Values estimated by a neural network (not calculations):

Task: estimate the ML-r²SCAN result for Ca3UZr2N6 [C2/m].
Answer: K0 164 GPa

Task: estimate the ML-r²SCAN result for Rb10Ag3Sb5C3O4 [R3].
Answer: K0 17.2 GPa

Task: estimate the ML-r2SCAN+U result for ZrGe2O6 [P42/mnm, No. 136].
Answer: K0 236 GPa

Q: What does ML-r2SCAN+rVV10 give for Bi3As5O12 [Pnma, No. 62]?
A: The K0 is 36.0 GPa.

Q: What does ML-GGA-PBEsol give for Cr7W [R-3m, No. 166]?
A: The K0 is 284 GPa.

Task: estimate the ML-r²SCAN result for Au8Mg6LaBaGe8 [P3, No. 143].
Answer: K0 81 GPa

Q: What does ML-r2SCAN+rVV10 give for In31HfSb32 [P-43m, No. 215]?
A: The K0 is 45.6 GPa.

Task: estimate the ML-r²SCAN result for La4Zn3GaPt16 [P4/mmm].
Answer: K0 166 GPa

Task: estimate the ML-r²SCAN result for PtSr2Ge [Cmcm, No. 63].
Answer: K0 46.3 GPa

Task: estimate the ML-r²SCAN result for Zr6Sc3Sn2PtAu7 [Pmmn].
Answer: K0 129 GPa

Task: estimate the ML-r²SCAN result for Ag2MgTiS4 [P-42m].
Answer: K0 48.8 GPa

Q: What does ML-r2SCAN+rVV10 give for PuTh3Mn2Cr2S12 [P21/c]?
A: The K0 is 87 GPa.

Q: What does ML-r²SCAN give for YLiCs2As16O27 [Pm, No. 6]?
A: The K0 is 21.4 GPa.

Task: estimate the ML-r2SCAN+U result for Ba3Mn2TiO9 [P-3m1].
Answer: K0 170 GPa

Task: estimate the ML-r²SCAN result for Ga9FeCo4Ag2Pt4Se4 [P3].
Answer: K0 101 GPa

Q: What does ML-r²SCAN give for Rh2IrSn4 [C2/m]?
A: The K0 is 117 GPa.